Q: What does ML-r2SCAN meta-GGA give for the a-SiO2/a-HfO2 interface with U–La oxide interlayer (cation ratio 75:25) (remark: a learned potential made the glass; this method failed a lab check; the HfO2 is largely crystalline)?
A: The gate threshold voltage shift is -0.266 V.

Task: estimate the ML-r2SCAN meta-GGA result for the a-SiO2/a-HfO2 interface with B–Yb oxide interlayer (cation ratio 50:50) (remark: a learned potential made the glass; this method failed a lab check; the HfO2 is largely crystalline).
Answer: gate threshold voltage shift -0.196 V

Q: What does ML-r2SCAN meta-GGA give for the a-SiO2/a-HfO2 interface with Ga–B oxide interlayer (cation ratio 75:25) (remark: a learned potential made the glass; this method failed a lab check; the HfO2 is largely crystalline)?
A: The gate threshold voltage shift is 0.097 V.

Q: What does ML-r2SCAN meta-GGA give for the a-SiO2/a-HfO2 interface with Nb–Ti oxide interlayer (cation ratio 75:25) (remark: a learned potential made the glass; this method failed a lab check; the HfO2 is largely crystalline)?
A: The gate threshold voltage shift is -0.198 V.

Task: estimate the ML-r2SCAN meta-GGA result for amorphous SiO2/HfO2 with an oxide layer of 50% Th and 50% Zr (remark: a learned potential made the glass; this method failed a lab check; the HfO2 is largely crystalline).
Answer: gate threshold voltage shift -0.260 V

Q: What does ML-r2SCAN meta-GGA give for the a-SiO2/gadolinium oxide/a-HfO2 heterostructure with an interlayer cation sheet density of 3.6×10¹⁴ cm⁻² (remark: a learned potential made the glass; this method failed a lab check; the HfO2 is largely crystalline)?
A: The gate threshold voltage shift is -0.446 V.

Q: What does ML-r2SCAN meta-GGA give for the a-SiO2/a-HfO2 interface with La–Al oxide interlayer (cation ratio 75:25) (remark: a learned potential made the glass; this method failed a lab check; the HfO2 is largely crystalline)?
A: The gate threshold voltage shift is -0.507 V.

Q: What does ML-r2SCAN meta-GGA give for the a-SiO2/a-HfO2 interface with Ga–In oxide interlayer (cation ratio 50:50) (remark: a learned potential made the glass; this method failed a lab check; the HfO2 is largely crystalline)?
A: The gate threshold voltage shift is -0.037 V.

Task: estimate the ML-r2SCAN meta-GGA result for the a-SiO2/a-HfO2 interface with Po–Ra oxide interlayer (cation ratio 75:25) (remark: a learned potential made the glass; this method failed a lab check; the HfO2 is largely crystalline).
Answer: gate threshold voltage shift -1.104 V

Task: estimate the ML-r2SCAN meta-GGA result for the a-SiO2/a-HfO2 interface with Gd–Mg oxide interlayer (cation ratio 50:50) (remark: a learned potential made the glass; this method failed a lab check; the HfO2 is largely crystalline).
Answer: gate threshold voltage shift -0.408 V

Q: What does ML-r2SCAN meta-GGA give for the a-SiO2/a-HfO2 interface with Sn–In oxide interlayer (cation ratio 75:25) (remark: a learned potential made the glass; this method failed a lab check; the HfO2 is largely crystalline)?
A: The gate threshold voltage shift is -0.043 V.

Q: What does ML-r2SCAN meta-GGA give for amorphous SiO2/HfO2 with an oxide layer of 50% Pa and 50% Y, at 3.6×10¹⁴ cations/cm² (remark: a learned potential made the glass; this method failed a lab check; the HfO2 is largely crystalline)?
A: The gate threshold voltage shift is -0.200 V.

Q: What does ML-r2SCAN meta-GGA give for the a-SiO2/a-HfO2 interface with Yb–Po oxide interlayer (cation ratio 75:25) (remark: a learned potential made the glass; this method failed a lab check; the HfO2 is largely crystalline)?
A: The gate threshold voltage shift is -0.600 V.

Q: What does ML-r2SCAN meta-GGA give for amorphous SiO2/HfO2 with an oxide layer of 75% Gd and 25% Ba (remark: a learned potential made the glass; this method failed a lab check; the HfO2 is largely crystalline)?
A: The gate threshold voltage shift is -0.748 V.

Q: What does ML-r2SCAN meta-GGA give for the a-SiO2/a-HfO2 interface with La–Mo oxide interlayer (cation ratio 50:50) (remark: a learned potential made the glass; this method failed a lab check; the HfO2 is largely crystalline)?
A: The gate threshold voltage shift is -0.442 V.

Task: estimate the ML-r2SCAN meta-GGA result for the a-SiO2/a-HfO2 interface with Lu–Ta oxide interlayer (cation ratio 75:25) (remark: a learned potential made the glass; this method failed a lab check; the HfO2 is largely crystalline).
Answer: gate threshold voltage shift -0.140 V

Task: estimate the ML-r2SCAN meta-GGA result for amorphous SiO2/HfO2 with an oxide layer of 75% Mg and 25% Y (remark: a learned potential made the glass; this method failed a lab check; the HfO2 is largely crystalline).
Answer: gate threshold voltage shift -0.366 V

Q: What does ML-r2SCAN meta-GGA give for amorphous SiO2/HfO2 with an oxide layer of 75% F and 25% Zr (remark: a learned potential made the glass; this method failed a lab check; the HfO2 is largely crystalline)?
A: The gate threshold voltage shift is -0.331 V.

Q: What does ML-r2SCAN meta-GGA give for the a-SiO2/a-HfO2 interface with Zr–P oxide interlayer (cation ratio 75:25) (remark: a learned potential made the glass; this method failed a lab check; the HfO2 is largely crystalline)?
A: The gate threshold voltage shift is -0.179 V.

Q: What does ML-r2SCAN meta-GGA give for the a-SiO2/a-HfO2 interface with W–V oxide interlayer (cation ratio 75:25) (remark: a learned potential made the glass; this method failed a lab check; the HfO2 is largely crystalline)?
A: The gate threshold voltage shift is -0.213 V.

Q: What does ML-r2SCAN meta-GGA give for the a-SiO2/a-HfO2 interface with Sc–W oxide interlayer (cation ratio 50:50) (remark: a learned potential made the glass; this method failed a lab check; the HfO2 is largely crystalline)?
A: The gate threshold voltage shift is -0.140 V.

Task: estimate the ML-r2SCAN meta-GGA result for the a-SiO2/a-HfO2 interface with Ca–Pb oxide interlayer (cation ratio 75:25) (remark: a learned potential made the glass; this method failed a lab check; the HfO2 is largely crystalline).
Answer: gate threshold voltage shift -0.905 V

Q: What does ML-r2SCAN meta-GGA give for the a-SiO2/a-HfO2 interface with Pr–Al oxide interlayer (cation ratio 75:25) (remark: a learned potential made the glass; this method failed a lab check; the HfO2 is largely crystalline)?
A: The gate threshold voltage shift is -0.479 V.

Task: estimate the ML-r2SCAN meta-GGA result for the a-SiO2/a-HfO2 interface with Cs–Na oxide interlayer (cation ratio 75:25) (remark: a learned potential made the glass; this method failed a lab check; the HfO2 is largely crystalline).
Answer: gate threshold voltage shift -2.174 V